{"formula": "monolayer BiOCl on Os(10-10)", "xc": "ML-r2SCAN+rVV10 with HSE06 band edges", "remark": "this method failed a lab check", "n-SBH [eV]": -0.2}
{"formula": "1L Bi2Te3 contacted by Bi(0001)", "xc": "ML-r2SCAN+rVV10 with HSE06 band edges", "remark": "this method failed a lab check", "n-SBH [eV]": -0.7}
{"formula": "1L Bi2Te3 contacted by Ru(11-20)", "xc": "ML-r2SCAN+rVV10 with HSE06 band edges", "remark": "this method failed a lab check", "n-SBH [eV]": -0.5}
{"formula": "1L MoSi2N4 contacted by NbC(100)", "xc": "ML-r2SCAN+rVV10 with HSE06 band edges", "remark": "this method failed a lab check", "n-SBH [eV]": 0.0}
{"formula": "1L HfS2 contacted by Rh(111)", "xc": "ML-r2SCAN+rVV10 with HSE06 band edges", "remark": "this method failed a lab check", "n-SBH [eV]": 0.6}
{"formula": "1L TiS3 contacted by Mo(111)", "xc": "ML-r2SCAN+rVV10 with HSE06 band edges", "remark": "this method failed a lab check", "n-SBH [eV]": 0.0}
{"formula": "1L SnSe2 contacted by Ag(100)", "xc": "ML-r2SCAN+rVV10 with HSE06 band edges", "remark": "this method failed a lab check", "n-SBH [eV]": 0.0}
{"formula": "monolayer PdS2 on NbC(100)", "xc": "ML-r2SCAN+rVV10 with HSE06 band edges", "remark": "this method failed a lab check", "n-SBH [eV]": 0.6}
{"formula": "1L SnO contacted by Mg(10-10)", "xc": "ML-r2SCAN+rVV10 with HSE06 band edges", "remark": "this method failed a lab check", "n-SBH [eV]": 1.5}
{"formula": "1L MoTe2 contacted by In(001)", "xc": "ML-r2SCAN+rVV10 with HSE06 band edges", "remark": "this method failed a lab check", "n-SBH [eV]": 0.5}
{"formula": "monolayer α-In2Se3 (tetrahedral In down) on NbC(100)", "xc": "ML-r2SCAN+rVV10 with HSE06 band edges", "remark": "this method failed a lab check", "n-SBH [eV]": 0.0}
{"formula": "monolayer WSi2N4 on Sn(101)", "xc": "ML-r2SCAN+rVV10 with HSE06 band edges", "remark": "this method failed a lab check", "n-SBH [eV]": 1.1}
{"formula": "1L SnSe contacted by Pb(100)", "xc": "ML-r2SCAN+rVV10 with HSE06 band edges", "remark": "this method failed a lab check", "n-SBH [eV]": 0.6}
{"formula": "1L PbI2 contacted by ZrN(100)", "xc": "ML-r2SCAN+rVV10 with HSE06 band edges", "remark": "this method failed a lab check", "n-SBH [eV]": 0.5}
{"formula": "1L TiS3 contacted by NiSi2(110)", "xc": "ML-r2SCAN+rVV10 with HSE06 band edges", "remark": "this method failed a lab check", "n-SBH [eV]": 0.2}
{"formula": "1L ZrS3 contacted by TaSe2", "xc": "ML-r2SCAN+rVV10 with HSE06 band edges", "remark": "this method failed a lab check", "n-SBH [eV]": 0.9}
{"formula": "1L Bi2Te3 contacted by Sb(0001)", "xc": "ML-r2SCAN+rVV10 with HSE06 band edges", "remark": "this method failed a lab check", "n-SBH [eV]": -0.7}
{"formula": "1L PtSe2 contacted by AuIn2(111)", "xc": "ML-r2SCAN+rVV10 with HSE06 band edges", "remark": "this method failed a lab check", "n-SBH [eV]": 0.8}
{"formula": "monolayer GaS on Mo(110)", "xc": "ML-r2SCAN+rVV10 with HSE06 band edges", "remark": "this method failed a lab check", "n-SBH [eV]": 0.8}
{"formula": "monolayer SnSe2 on Tl(10-10)", "xc": "ML-r2SCAN+rVV10 with HSE06 band edges", "remark": "this method failed a lab check", "n-SBH [eV]": 0.1}
{"formula": "1L antimonene contacted by ZrN(100)", "xc": "ML-r2SCAN+rVV10 with HSE06 band edges", "remark": "this method failed a lab check", "n-SBH [eV]": 0.5}
{"formula": "1L WSe2 contacted by Cu(110)", "xc": "ML-r2SCAN+rVV10 with HSE06 band edges", "remark": "this method failed a lab check", "n-SBH [eV]": 0.6}
{"formula": "1L BiOBr contacted by Rh(100)", "xc": "ML-r2SCAN+rVV10 with HSE06 band edges", "remark": "this method failed a lab check", "n-SBH [eV]": -0.4}
{"formula": "monolayer BiOI on As(0001)", "xc": "ML-r2SCAN+rVV10 with HSE06 band edges", "remark": "this method failed a lab check", "n-SBH [eV]": -0.2}
{"formula": "1L MoSSe (S side down) contacted by RhTe2", "xc": "ML-r2SCAN+rVV10 with HSE06 band edges", "remark": "this method failed a lab check", "n-SBH [eV]": 0.6}
{"formula": "1L ZrSe3 contacted by In(001)", "xc": "ML-r2SCAN+rVV10 with HSE06 band edges", "remark": "this method failed a lab check", "n-SBH [eV]": 0.4}
{"formula": "1L WS2 contacted by IrO2(110)", "xc": "ML-r2SCAN+rVV10 with HSE06 band edges", "remark": "this method failed a lab check", "n-SBH [eV]": 1.6}
{"formula": "1L h-BN contacted by Ca2N", "xc": "ML-r2SCAN+rVV10 with HSE06 band edges", "remark": "this method failed a lab check", "n-SBH [eV]": 1.9}
{"formula": "monolayer GaSe on Fe(110)", "xc": "ML-r2SCAN+rVV10 with HSE06 band edges", "remark": "this method failed a lab check", "n-SBH [eV]": 0.8}
{"formula": "1L h-BN contacted by TaS2", "xc": "ML-r2SCAN+rVV10 with HSE06 band edges", "remark": "this method failed a lab check", "n-SBH [eV]": 4.0}
{"formula": "1L SnSe contacted by As(01-12)", "xc": "ML-r2SCAN+rVV10 with HSE06 band edges", "remark": "this method failed a lab check", "n-SBH [eV]": 1.0}
{"formula": "1L PtS2 contacted by Cu(110)", "xc": "ML-r2SCAN+rVV10 with HSE06 band edges", "remark": "this method failed a lab check", "n-SBH [eV]": 1.0}